A fitted model's guesses for known or invented materials (not simulated directly):

- non-crystalline Si-Al-La-O (cation ratio Si:Al:La = 47:47:6): an ML model of a learned potential density 2.76 g/cm³
- orthorhombic Al<sub>2</sub>AsP<sub>3</sub>SnZn in P2<sub>1</sub>2<sub>1</sub>2<sub>1</sub>: ML-r²SCAN shear modulus 45.9 GPa